Estimated by a model fitted to DFT

* PdSb2(111)/MgB9N(0001): ML-estimated r²SCAN+rVV10 (remark: this method failed a lab check: work of separation) interfacial work of separation 2.1 J m⁻²